TiO2-terminated SrTiO<sub>3</sub> (001) (cubic perovskite structure)–AgMg (110) interface by ML-r²SCAN+rVV10 (remark: this method failed a lab check) → work of separation (WoS) 1.35 J/m²
NiAl(110) on LaPO4(010) (monazite structure) by ML-r²SCAN+rVV10 (remark: this method failed a lab check) → work of separation (WoS) 0.58 J/m²
K(110) on LiNbO3(11−20) (lithium niobate structure) by ML-r²SCAN+rVV10 (remark: this method failed a lab check) → work of separation (WoS) 0.71 J/m²
PtCoO<sub>2</sub> (01−12) (delafossite structure)–Ga (010) interface by ML-r²SCAN+rVV10 (remark: this method failed a lab check) → work of separation (WoS) 2.12 J/m²
IrO<sub>2</sub> (110) (rutile structure)–Sb (0001) interface by ML-r²SCAN+rVV10 (remark: this method failed a lab check) → work of separation (WoS) 1.68 J/m²
NbN (110) (rock salt structure)–Tl (0001) interface by ML-r²SCAN+rVV10 (remark: this method failed a lab check) → work of separation (WoS) 1.60 J/m²
Si<sub>3</sub>N<sub>4</sub> (10−10) (α-silicon nitride structure)–Pd (111) interface by ML-r²SCAN+rVV10 (remark: this method failed a lab check) → work of separation (WoS) 2.45 J/m²
Cu3Au(111) on YVO4(100) (zircon structure) by ML-r²SCAN+rVV10 (remark: this method failed a lab check) → work of separation (WoS) 0.67 J/m²